triclinic gallium chromium telluride (Ga3CrTe6) in P-1, #2 by ML-r²SCAN+rVV10 => hole effective mass 0.76 mₑ
Mo(110)/rock salt-structured CaO(001) interface by ML-r²SCAN+rVV10 with HSE06 band edges => electron injection barrier 2.03 eV
tetragonal yttrium ruthenium indium carbide (Y2RuInC) in P4/mmm, #123 by ML-HSE06 => predicted band-gap energy 0.00 eV
orthorhombic HgCd2S2Se in Cmc2_1, #36, bromine-on-sulfur substitution (BrS) by ML-HSE06 (remark: further charges may be stable) => (0/1+) defect level above the top of the valence band 1.39 eV
(310) monoclinic Mn6Se3S3O4 surface in C2, #5 by ML-RPBE => ΔE_N (RPBE) 1.17 eV
orthorhombic C8H8Cl4N4Zn in Cmcm, #63 by ML-r²SCAN+rVV10 => average electron effective mass 4.3 mₑ
bilayer LuSe by ML-r²SCAN+rVV10 (remark: this method failed a lab check) => work of adhesion 0.404 J/m2
orthorhombic cadmium beryllium selenide (CdBe2Se3) in Fdd2, #43, nickel interstitial defect (Ni_i) by an ML model of the study of a defect (r²SCAN, against HSE06's band edges, with one trapped carrier's self-interaction removed) (remark: further charges may be stable) => ΔH_f of the defect at E_F = E_VBM + E_g/2 in its most favorable growth limit 1.80 eV
(101) orthorhombic intermetallic Sc6PtGa2 surface in Immm, #71 by ML-PBEsol => specific surface energy 1.44 J/m2
monoclinic lanthanum yttrium telluride (LaY3Te6) in C2/m, #12, temperature: 300 by ML-r2SCAN => isotope-pure κ_ph at T = 300 K, averaged over directions (BTE, r2SCAN) 2.59 W/(m·K)
silicon aluminum potassium calcium oxide glass (Al/(Si+Al+K+Ca) = 0.29, K/(Si+Al+K+Ca) = 0.15, Ca/(Si+Al+K+Ca) = 0.09) by ML-r²SCAN+rVV10 (remark: a learned potential made the glass) => E 61 GPa
Pt(001)/scheelite-structured SrMoO4(112) interface by ML-r²SCAN+rVV10 with HSE06 band edges => electron injection barrier 1.82 eV
LaZrON glass (36.3 at.% La, 3.6 at.% Zr, 57.1 at.% O and 3 at.% N) by ML-r2SCAN (remark: a learned potential made the glass) => ε(0) 27.1
HfO2 in Pnma, (011) surface by ML-r2SCAN => specific surface energy 1.33 J/m2
Ba11CaBi4O21 in Amm2, at 300 K by ML-r2SCAN => isotopically pure lattice thermal conductivity 1.10 W/(m·K)
a-Nd2Zn2O5 on a 4H-SiC substrate by ML-r²SCAN with hybrid band edges (remark: a learned potential made the glass; this method failed a lab check; 4f levels left out) => conduction-edge offset (insulator relative to the semiconductor) -0.83 eV